Predictions of a model fitted to DFT for real and hypothetical materials

SrHfO3/LaAl0.5Sc0.5O3 on BeTiO3(001) was studied in an ML model of a dielectric-dependent hybrid with spin–orbit coupling (remark: this method failed a lab check), where its E<sub>c</sub>(LaAl<sub>0.5</sub>Sc<sub>0.5</sub>O<sub>3</sub>) - E<sub>c</sub>(SrHfO<sub>3</sub>) equals 0.47 eV. the junction between β-Al<sub>0.75</sub>In<sub>0.25</sub>GaO<sub>3</sub> and β-Al<sub>0.5</sub>In<sub>0.5</sub>GaO<sub>3</sub> (substrate: β-Al<sub>0.25</sub>Ga<sub>1.75</sub>O<sub>3</sub>(001)) was studied in an ML model of a dielectric-dependent hybrid with spin–orbit coupling (remark: this method failed a lab check), where its E<sub>c</sub>(β-Al<sub>0.5</sub>In<sub>0.5</sub>GaO<sub>3</sub>) - E<sub>c</sub>(β-Al<sub>0.75</sub>In<sub>0.25</sub>GaO<sub>3</sub>) equals -0.50 eV. the junction between BiScO<sub>3</sub> and BaTi<sub>0.25</sub>Ge<sub>0.75</sub>O<sub>3</sub> (substrate: Ba<sub>0.5</sub>Pb<sub>0.5</sub>SnO<sub>3</sub>(001)) was studied in an ML model of a dielectric-dependent hybrid with spin–orbit coupling (remark: this method failed a lab check), where its E<sub>c</sub>(BaTi<sub>0.25</sub>Ge<sub>0.75</sub>O<sub>3</sub>) - E<sub>c</sub>(BiScO<sub>3</sub>) equals -1.27 eV. the junction between LaInO<sub>3</sub> and PbTiO<sub>3</sub> (substrate: BaSnO<sub>3</sub>(001)) was studied in an ML model of a dielectric-dependent hybrid with spin–orbit coupling (remark: this method failed a lab check), where its E<sub>c</sub>(PbTiO<sub>3</sub>) - E<sub>c</sub>(LaInO<sub>3</sub>) equals -1.53 eV. BiAl0.25Y0.75O3/LaScO3 on LaScO3(001) was studied in an ML model of a dielectric-dependent hybrid with spin–orbit coupling (remark: this method failed a lab check), where its E<sub>c</sub>(LaScO<sub>3</sub>) - E<sub>c</sub>(BiAl<sub>0.25</sub>Y<sub>0.75</sub>O<sub>3</sub>) equals 1.71 eV. the junction between Ba<sub>0.5</sub>Sr<sub>0.5</sub>TiO<sub>3</sub> and KTaO<sub>3</sub> (substrate: BiSc<sub>0.75</sub>In<sub>0.25</sub>O<sub>3</sub>(001)) was studied in an ML model of a dielectric-dependent hybrid with spin–orbit coupling (remark: this method failed a lab check), where its E<sub>c</sub>(KTaO<sub>3</sub>) - E<sub>c</sub>(Ba<sub>0.5</sub>Sr<sub>0.5</sub>TiO<sub>3</sub>) equals 0.12 eV. Within an ML model of a dielectric-dependent hybrid with spin–orbit coupling, SrZrO3/NaTaO3 on BaZr0.5Sn0.5O3(001) (remark: this method failed a lab check) is found to have an E<sub>c</sub>(NaTaO<sub>3</sub>) - E<sub>c</sub>(SrZrO<sub>3</sub>) of -1.64 eV. Within an ML model of a dielectric-dependent hybrid with spin–orbit coupling, the junction between AgTa<sub>0.5</sub>Nb<sub>0.5</sub>O<sub>3</sub> and PbGeO<sub>3</sub> (substrate: SrSnO<sub>3</sub>(001)) (remark: this method failed a lab check) is found to have an E<sub>c</sub>(PbGeO<sub>3</sub>) - E<sub>c</sub>(AgTa<sub>0.5</sub>Nb<sub>0.5</sub>O<sub>3</sub>) of -1.61 eV. Within an ML model of a dielectric-dependent hybrid with spin–orbit coupling, the junction between β-Al<sub>0.75</sub>In<sub>0.25</sub>GaO<sub>3</sub> and β-AlGaO<sub>3</sub> (substrate: β-Al<sub>0.25</sub>Ga<sub>1.75</sub>O<sub>3</sub>(010)) (remark: this method failed a lab check) is found to have an E<sub>c</sub>(β-AlGaO<sub>3</sub>) - E<sub>c</sub>(β-Al<sub>0.75</sub>In<sub>0.25</sub>GaO<sub>3</sub>) of 0.60 eV. Within an ML model of a dielectric-dependent hybrid with spin–orbit coupling, the junction between Sr<sub>0.5</sub>Ca<sub>0.5</sub>Zr<sub>0.5</sub>Ti<sub>0.5</sub>O<sub>3</sub> and BiScO<sub>3</sub> (substrate: NaNbO<sub>3</sub>(001)) (remark: this method failed a lab check) is found to have an E<sub>c</sub>(BiScO<sub>3</sub>) - E<sub>c</sub>(Sr<sub>0.5</sub>Ca<sub>0.5</sub>Zr<sub>0.5</sub>Ti<sub>0.5</sub>O<sub>3</sub>) of 0.03 eV. Ba0.5Pb0.5ZrO3/SrZr0.25Hf0.75O3 on PbZr0.75Ti0.25O3(001) was studied in an ML model of a dielectric-dependent hybrid with spin–orbit coupling (remark: this method failed a lab check), where its E<sub>c</sub>(SrZr<sub>0.25</sub>Hf<sub>0.75</sub>O<sub>3</sub>) - E<sub>c</sub>(Ba<sub>0.5</sub>Pb<sub>0.5</sub>ZrO<sub>3</sub>) equals 1.07 eV. Within an ML model of a dielectric-dependent hybrid with spin–orbit coupling, the junction between β-AlIn<sub>0.5</sub>Ga<sub>0.5</sub>O<sub>3</sub> and β-Al<sub>0.75</sub>Ga<sub>1.25</sub>O<sub>3</sub> (substrate: β-Al<sub>0.25</sub>Ga<sub>1.75</sub>O<sub>3</sub>(−201)) (remark: this method failed a lab check) is found to have an E<sub>c</sub>(β-Al<sub>0.75</sub>Ga<sub>1.25</sub>O<sub>3</sub>) - E<sub>c</sub>(β-AlIn<sub>0.5</sub>Ga<sub>0.5</sub>O<sub>3</sub>) of 0.34 eV. Within an ML model of a dielectric-dependent hybrid with spin–orbit coupling, the junction between KNbO<sub>3</sub> and CsNbO<sub>3</sub> (substrate: PbHfO<sub>3</sub>(001)) (remark: this method failed a lab check) is found to have an E<sub>c</sub>(CsNbO<sub>3</sub>) - E<sub>c</sub>(KNbO<sub>3</sub>) of 0.07 eV. Within an ML model of a dielectric-dependent hybrid with spin–orbit coupling, CaZr0.75Hf0.25O3/KTa0.75Nb0.25O3 on SrTiO3(001) (remark: this method failed a lab check) is found to have an E<sub>c</sub>(KTa<sub>0.75</sub>Nb<sub>0.25</sub>O<sub>3</sub>) - E<sub>c</sub>(CaZr<sub>0.75</sub>Hf<sub>0.25</sub>O<sub>3</sub>) of -2.62 eV. the junction between Sr<sub>0.5</sub>Ca<sub>0.5</sub>SnO<sub>3</sub> and Sr<sub>0.5</sub>Pb<sub>0.5</sub>TiO<sub>3</sub> (substrate: Sr<sub>0.5</sub>Pb<sub>0.5</sub>TiO<sub>3</sub>(001)) was studied in an ML model of a dielectric-dependent hybrid with spin–orbit coupling (remark: this method failed a lab check), where its E<sub>c</sub>(Sr<sub>0.5</sub>Pb<sub>0.5</sub>TiO<sub>3</sub>) - E<sub>c</sub>(Sr<sub>0.5</sub>Ca<sub>0.5</sub>SnO<sub>3</sub>) equals -0.52 eV. Within an ML model of a dielectric-dependent hybrid with spin–orbit coupling, the junction between β-AlIn<sub>0.25</sub>Ga<sub>0.75</sub>O<sub>3</sub> and β-AlIn<sub>0.5</sub>Ga<sub>0.5</sub>O<sub>3</sub> (substrate: β-Al<sub>1.25</sub>In<sub>0.25</sub>Ga<sub>0.5</sub>O<sub>3</sub>(−201)) (remark: this method failed a lab check) is found to have an E<sub>c</sub>(β-AlIn<sub>0.5</sub>Ga<sub>0.5</sub>O<sub>3</sub>) - E<sub>c</sub>(β-AlIn<sub>0.25</sub>Ga<sub>0.75</sub>O<sub>3</sub>) of -0.36 eV. Within an ML model of a dielectric-dependent hybrid with spin–orbit coupling, the junction between β-AlIn<sub>0.5</sub>Ga<sub>0.5</sub>O<sub>3</sub> and β-Al<sub>1.5</sub>In<sub>0.5</sub>O<sub>3</sub> (substrate: β-Al<sub>1.5</sub>In<sub>0.5</sub>O<sub>3</sub>(010)) (remark: this method failed a lab check) is found to have an E<sub>c</sub>(β-Al<sub>1.5</sub>In<sub>0.5</sub>O<sub>3</sub>) - E<sub>c</sub>(β-AlIn<sub>0.5</sub>Ga<sub>0.5</sub>O<sub>3</sub>) of 0.82 eV. the junction between β-Al<sub>1.5</sub>In<sub>0.5</sub>O<sub>3</sub> and β-Al<sub>0.75</sub>In<sub>0.5</sub>Ga<sub>0.75</sub>O<sub>3</sub> (substrate: β-AlGaO<sub>3</sub>(010)) was studied in an ML model of a dielectric-dependent hybrid with spin–orbit coupling (remark: this method failed a lab check), where its E<sub>c</sub>(β-Al<sub>0.75</sub>In<sub>0.5</sub>Ga<sub>0.75</sub>O<sub>3</sub>) - E<sub>c</sub>(β-Al<sub>1.5</sub>In<sub>0.5</sub>O<sub>3</sub>) equals -0.91 eV. the junction between K<sub>0.5</sub>Na<sub>0.5</sub>TaO<sub>3</sub> and AgTaO<sub>3</sub> (substrate: KTaO<sub>3</sub>(001)) was studied in an ML model of a dielectric-dependent hybrid with spin–orbit coupling (remark: this method failed a lab check), where its E<sub>c</sub>(AgTaO<sub>3</sub>) - E<sub>c</sub>(K<sub>0.5</sub>Na<sub>0.5</sub>TaO<sub>3</sub>) equals 0.06 eV. the junction between β-Al<sub>0.75</sub>Ga<sub>1.25</sub>O<sub>3</sub> and β-Al<sub>1.5</sub>Ga<sub>0.5</sub>O<sub>3</sub> (substrate: β-Al<sub>0.25</sub>Ga<sub>1.75</sub>O<sub>3</sub>(010)) was studied in an ML model of a dielectric-dependent hybrid with spin–orbit coupling (remark: this method failed a lab check), where its E<sub>c</sub>(β-Al<sub>1.5</sub>Ga<sub>0.5</sub>O<sub>3</sub>) - E<sub>c</sub>(β-Al<sub>0.75</sub>Ga<sub>1.25</sub>O<sub>3</sub>) equals 0.71 eV. the junction between Ba<sub>0.5</sub>Sr<sub>0.5</sub>TiO<sub>3</sub> and KTaO<sub>3</sub> (substrate: K<sub>0.5</sub>Ag<sub>0.5</sub>NbO<sub>3</sub>(001)) was studied in an ML model of a dielectric-dependent hybrid with spin–orbit coupling (remark: this method failed a lab check), where its E<sub>c</sub>(KTaO<sub>3</sub>) - E<sub>c</sub>(Ba<sub>0.5</sub>Sr<sub>0.5</sub>TiO<sub>3</sub>) equals 0.10 eV. Within an ML model of a dielectric-dependent hybrid with spin–orbit coupling, the junction between Ba<sub>0.5</sub>Sr<sub>0.5</sub>ZrO<sub>3</sub> and Ba<sub>0.5</sub>Sr<sub>0.5</sub>HfO<sub>3</sub> (substrate: LaSc<sub>0.5</sub>In<sub>0.5</sub>O<sub>3</sub>(001)) (remark: this method failed a lab check) is found to have an E<sub>c</sub>(Ba<sub>0.5</sub>Sr<sub>0.5</sub>HfO<sub>3</sub>) - E<sub>c</sub>(Ba<sub>0.5</sub>Sr<sub>0.5</sub>ZrO<sub>3</sub>) of 0.44 eV. Within an ML model of a dielectric-dependent hybrid with spin–orbit coupling, the junction between KNb<sub>0.75</sub>Sb<sub>0.25</sub>O<sub>3</sub> and PbTiO<sub>3</sub> (substrate: La<sub>0.5</sub>Bi<sub>0.5</sub>ScO<sub>3</sub>(001)) (remark: this method failed a lab check) is found to have an E<sub>c</sub>(PbTiO<sub>3</sub>) - E<sub>c</sub>(KNb<sub>0.75</sub>Sb<sub>0.25</sub>O<sub>3</sub>) of 0.38 eV. Within an ML model of a dielectric-dependent hybrid with spin–orbit coupling, the junction between β-In<sub>0.5</sub>Ga<sub>1.5</sub>O<sub>3</sub> and β-Al<sub>1.25</sub>Ga<sub>0.75</sub>O<sub>3</sub> (substrate: β-Al<sub>0.5</sub>Ga<sub>1.5</sub>O<sub>3</sub>(−201)) (remark: this method failed a lab check) is found to have an E<sub>c</sub>(β-Al<sub>1.25</sub>Ga<sub>0.75</sub>O<sub>3</sub>) - E<sub>c</sub>(β-In<sub>0.5</sub>Ga<sub>1.5</sub>O<sub>3</sub>) of 1.31 eV. Within an ML model of a dielectric-dependent hybrid with spin–orbit coupling, the junction between Y<sub>0.5</sub>Bi<sub>0.5</sub>Al<sub>0.5</sub>Lu<sub>0.5</sub>O<sub>3</sub> and Ba<sub>0.5</sub>Pb<sub>0.5</sub>TiO<sub>3</sub> (substrate: KTaO<sub>3</sub>(001)) (remark: this method failed a lab check) is found to have an E<sub>c</sub>(Ba<sub>0.5</sub>Pb<sub>0.5</sub>TiO<sub>3</sub>) - E<sub>c</sub>(Y<sub>0.5</sub>Bi<sub>0.5</sub>Al<sub>0.5</sub>Lu<sub>0.5</sub>O<sub>3</sub>) of -1.66 eV. Within an ML model of a dielectric-dependent hybrid with spin–orbit coupling, the junction between BaTiO<sub>3</sub> and YScO<sub>3</sub> (substrate: KTaO<sub>3</sub>(001)) (remark: this method failed a lab check) is found to have an E<sub>c</sub>(YScO<sub>3</sub>) - E<sub>c</sub>(BaTiO<sub>3</sub>) of 3.19 eV. Within an ML model of a dielectric-dependent hybrid with spin–orbit coupling, the junction between Ba<sub>0.5</sub>Ca<sub>0.5</sub>TiO<sub>3</sub> and YInO<sub>3</sub> (substrate: Sr<sub>0.5</sub>Pb<sub>0.5</sub>HfO<sub>3</sub>(001)) (remark: this method failed a lab check) is found to have an E<sub>c</sub>(YInO<sub>3</sub>) - E<sub>c</sub>(Ba<sub>0.5</sub>Ca<sub>0.5</sub>TiO<sub>3</sub>) of 1.29 eV. the junction between CaZr<sub>0.5</sub>Ge<sub>0.5</sub>O<sub>3</sub> and LaAlO<sub>3</sub> (substrate: Ba<sub>0.5</sub>Sr<sub>0.5</sub>TiO<sub>3</sub>(001)) was studied in an ML model of a dielectric-dependent hybrid with spin–orbit coupling (remark: this method failed a lab check), where its E<sub>c</sub>(LaAlO<sub>3</sub>) - E<sub>c</sub>(CaZr<sub>0.5</sub>Ge<sub>0.5</sub>O<sub>3</sub>) equals -0.70 eV. Within an ML model of a dielectric-dependent hybrid with spin–orbit coupling, Ca0.5Pb0.5TiO3/BiAlO3 on KNbO3(001) (remark: this method failed a lab check) is found to have an E<sub>c</sub>(BiAlO<sub>3</sub>) - E<sub>c</sub>(Ca<sub>0.5</sub>Pb<sub>0.5</sub>TiO<sub>3</sub>) of -0.28 eV. Within an ML model of a dielectric-dependent hybrid with spin–orbit coupling, KNb0.5Sb0.5O3/SrZrO3 on PrScO3(001) (remark: this method failed a lab check) is found to have an E<sub>c</sub>(SrZrO<sub>3</sub>) - E<sub>c</sub>(KNb<sub>0.5</sub>Sb<sub>0.5</sub>O<sub>3</sub>) of 1.58 eV. the junction between β-Al<sub>1.25</sub>Ga<sub>0.75</sub>O<sub>3</sub> and β-Al<sub>0.5</sub>Ga<sub>1.5</sub>O<sub>3</sub> (substrate: β-Ga<sub>2</sub>O<sub>3</sub>(001)) was studied in an ML model of a dielectric-dependent hybrid with spin–orbit coupling (remark: this method failed a lab check), where its E<sub>c</sub>(β-Al<sub>0.5</sub>Ga<sub>1.5</sub>O<sub>3</sub>) - E<sub>c</sub>(β-Al<sub>1.25</sub>Ga<sub>0.75</sub>O<sub>3</sub>) equals -0.72 eV. Within an ML model of a dielectric-dependent hybrid with spin–orbit coupling, the junction between YAl<sub>0.5</sub>Sc<sub>0.5</sub>O<sub>3</sub> and LaGaO<sub>3</sub> (substrate: NdGaO<sub>3</sub>(001)) (remark: this method failed a lab check) is found to have an E<sub>c</sub>(LaGaO<sub>3</sub>) - E<sub>c</sub>(YAl<sub>0.5</sub>Sc<sub>0.5</sub>O<sub>3</sub>) of -1.04 eV.